Estimated by a model fitted to DFT

Crystal & Theory & Remark & Work of separation W$_{sep}$ [J/m²] \\
\hline
Mg$_2$Si(111) with a MnPd(101) overlayer & ML-r²SCAN+rVV10 & this method failed a lab check: work of separation & 2.16 \\
β-W(111) with a Nb$_3$Au(111) overlayer & ML-r²SCAN+rVV10 & - & 6.36 \\
InTe(100) with a NbC(100) overlayer & ML-r²SCAN+rVV10 & - & 1.11 \\
Pm-3m NbO(100) on P-31m Li2ZrF6(10-10) & ML-r²SCAN+rVV10 & this method failed a lab check: work of separation & 0.66 \\
P6/mmm ThNi2(10-10) on Pm-3m Ba3SnO(111) & ML-r²SCAN+rVV10 & - & 2.25 \\
ZrMo$_2$(100) with a LaRh(010) overlayer & ML-r²SCAN+rVV10 & - & 2.67 \\
LaSeF(10$\bar{1}$0) with a TiIr$_3$(110) overlayer & ML-r²SCAN+rVV10 & this method failed a lab check: work of separation & 1.09 \\
PdSb$_2$(111) with a HoTl(111) overlayer & ML-r²SCAN+rVV10 & - & 2.74 \\
Fm-3m Cu(110) on Pm-3m TbHg(100) & ML-r²SCAN+rVV10 & - & 3.12 \\
Ge(110) with a ZrSi$_2$(021) overlayer & ML-r²SCAN+rVV10 & this method failed a lab check: work of separation & 1.83 \\
ZnAs(100) with a cubic C(110) overlayer & ML-r²SCAN+rVV10 & - & 2.12 \\
ZrPtGe(001) with a LaS(100) overlayer & ML-r²SCAN+rVV10 & - & 2.1 \\
GeAsSe(001) with an Ag(100) overlayer & ML-r²SCAN+rVV10 & this method failed a lab check: work of separation & 0.7 \\
AuBr(001) with a PtCoO$_2$(0001) overlayer & ML-r²SCAN+rVV10 & this method failed a lab check: work of separation & 1.24 \\
AlN(10$\bar{1}$0) with a TiAl$_3$(101) overlayer & ML-r²SCAN+rVV10 & this method failed a lab check: work of separation & 2.18 \\
ZnAs(001) with a K(100) overlayer & ML-r²SCAN+rVV10 & this method failed a lab check: work of separation & 0.83 \\
F-43m BeS(110) on Pm-3m KMgH3(110) & ML-r²SCAN+rVV10 & - & 1.07 \\
Ce(111)–Nb-terminated Nb$_2$AlC(0001) interface & ML-r²SCAN+rVV10 & this method has passed no lab check, and failed one on pairs that react & 3.44 \\
SiTe$_2$(01$\bar{1}$1) with a cubic NbN(100) overlayer & ML-r²SCAN+rVV10 & - & 1.49 \\
LaCuOSe(100) with a cubic SrZrO$_3$(110) overlayer & ML-r²SCAN+rVV10 & - & 1.06 \\
SrO(100) with a Mo$_3$Si(100) overlayer & ML-r²SCAN+rVV10 & this method failed a lab check: work of separation & 1.34 \\
In(110) with a Bi(01$\bar{1}$2) overlayer & ML-r²SCAN+rVV10 & - & 0.88 \\
LiF(100) with a HfIr$_3$(111) overlayer & ML-r²SCAN+rVV10 & this method failed a lab check: work of separation & 0.68 \\
Mg(0001) on Ta-ended TaN(10−11) (tungsten carbide structure) & ML-r²SCAN+rVV10 & this method has passed no lab check, and failed one on pairs that react & 2.61 \\